Neural-network predictions for real and hypothetical materials

We ran ML-r²SCAN on the α-Ga₂O₃(0001)–IrSi interface and found that its interfacial energy is 0.73 J m-2.
When the AlP(001)–ScCu₂Ga interface is calculated with ML-r²SCAN, the interfacial energy is 0.18 J m-2.